monoclinic HfZrO4(001) [ferroelectric hafnia (100)] contacted by HfSi2(010)
functional: ML-r²SCAN+rVV10 with HSE06 band edges
remark: this method failed a lab check
Schottky barrier Φ_n: 1.24 eV

Ga0.4375In0.5625As/Al0.25Ga0.75As0.75Sb0.25 heterostructure on a (001) GaAs substrate
functional: ML-HSE06 + SOC
remark: this method failed a lab check
conduction band offset E_c(Al0.25Ga0.75As0.75Sb0.25) − E_c(In0.5625Ga0.4375As): 0.67 eV

AgGaSe2(101) contacted by ZrSi(001)
functional: ML-r²SCAN+rVV10 with HSE06 band edges
remark: this method failed a lab check
Schottky barrier Φ_n: 0.24 eV

BaNiO3(11-20)/Pb2ZrTiO6(110) [perovskite (100)] junction
functional: ML-r²SCAN+rVV10 with HSE06 band edges
valence band offset E_v(BaNiO3) − E_v(Pb2ZrTiO6): -1.60 eV

AgTaO3 (Cm)
functional: ML-r²SCAN
ε_inf: 5.49

RuSn3Br8 (P63mc, #186)
functional: ML-r²SCAN
ε_∞ (r2SCAN): 4.99

RuAs3 (1-10) surface (P-1, #2)
functional: ML-r²SCAN
r2SCAN-calculated carbon adsorption energy ΔE_C: 3.13 eV

GaMg13P7Se7 (P1, #1)
functional: ML-HSEsol
predicted band gap: 2.00 eV

amorphous SiO2-Na2O-P2O5-BaO (molar ratio 87:4.3:4.3:4.3)
functional: ML-r²SCAN+rVV10
remark: a learned potential made the glass
energy of formation: -2.90 eV per atom

Zn7Hg5Te12 (P21, #4)
functional: ML-r²SCANh
remark: without LO-TO splitting
highest optical phonon frequency at Γ: 192 cm-1

HfO2 covered by crystalline Cd
functional: ML-r²SCAN
remark: a learned potential made the glass; this method failed a lab check
EWF: 3.98 eV

CuAu(101)/Ni2B(112) interface
functional: ML-r²SCAN+rVV10
remark: this method failed a lab check
work of separation: 3.12 J m⁻²

Nb3As (023) surface (Cmcm, #63)
functional: ML-r²SCAN
WF: 3.99 eV

ZnMg2S3 (100) surface (Imm2, #44)
functional: ML-r²SCAN
E_vac − E_VBM: 6.66 eV

KSbTeO6 (R3)
functional: ML-HSE06
predicted band gap: 4.50 eV

wurtzite-derived Zn2PN3
functional: ML-r²SCAN+rVV10, quasi-harmonic to first order
average linear CTE at 300 K (r2SCAN): 4.8 10⁻⁶/K